Learned estimates of DFT results

1L SnS2 supported on TiSe2; ML-r2SCAN+rVV10 with HSE06 band edges (remark: this method failed a lab check); electron barrier 0.51 eV
CaIn4 (I4/m), (110) surface; ML-r2SCAN; work function 3.68 eV
Ta3ErC4 (Cmmm, #65); ML-r2SCAN; plasma frequency 5.66 eV
CoSi2(110) [Fm-3m] with a PdCoO2(01-12) [R-3m] overlayer; ML-r2SCAN+rVV10 (remark: this method failed a lab check); work of separation 2.45 J/m²
interface of Pb0.5Ca0.5SnO3 with NaSbO3 on a (001) KTaO3 substrate; an ML model of a dielectric-dependent hybrid + SOC (remark: this method failed a lab check); electron barrier from the first layer into the second -1.95 eV
Ir3Cd on amorphous ZrO2; ML-r2SCAN (remark: a learned potential made the glass; this method failed a lab check); effective work function 4.29 eV
BiTi3MgRb7O12 (P2_13, #198), 300 K; ML-r2SCAN; isotopically pure lattice thermal conductivity 0.63 W/(m K)
In0.3125Al0.6875N/GaN on In0.125Ga0.875N(0001); ML-HSE06 + SOC (remark: this method failed a lab check); electron barrier from the first layer into the second 0.10 eV
KInCaCl6 (P312); ML-r2SCAN+rVV10; mean electron effective mass 0.94 m_e
NaPd3HgSn4 (Pcca); ML-r2SCAN; estimated band gap 0.00 eV
Ru3Cr2ZrSr6K4O21 (P-1, #2); ML-r2SCAN+U; mean electron effective mass 2.9 m_e
PaBaRbS4 (I4mm, #107); ML-r2SCAN and r2SCAN+rVV10; electronic permittivity 5.19
Au5NiSi (P4/mmm), (001) surface; ML-RPBE; adsorption energy of CO by RPBE -0.31 eV
CdMg5Se6 (C2/m, #12); ML-r2SCAN; estimated band gap 1.83 eV
C14H8MnN8 (P1, #1); ML-r2SCAN; static dielectric constant 4.00
a-Si-Ta-Sr-O-N (cation ratio Si:Ta:Sr = 77:16:7, N/(N+O) = 0.07); ML-r2SCAN (remark: a learned potential made the glass); formation energy -2.78 eV/atom